Estimated by a model fitted to DFT

{"compound": "cubic YPd3 (110) grown on hexagonal Tb (10-10)", "method": "estimated r2SCAN+rVV10", "work per unit area to separate the interface into two free surfaces [J/m^2]": 3.63}
{"compound": "C2/m SrBi2O4(100) on F-43m SiC(100)", "method": "estimated r2SCAN+rVV10", "work per unit area to separate the interface into two free surfaces [J/m^2]": 1.52}
{"compound": "tetragonal MoSi2 (001) grown on orthorhombic NiSi (011)", "method": "estimated r2SCAN+rVV10", "work per unit area to separate the interface into two free surfaces [J/m^2]": 3.11}
{"compound": "CuZn (110) in contact with B2O3 (01−11) (trigonal boria type)", "method": "estimated r2SCAN+rVV10", "remark": "this method failed a lab check: a work of adhesion's change between two substrates", "reversible work per unit area to separate the interface into two free surfaces [J/m^2]": 0.28}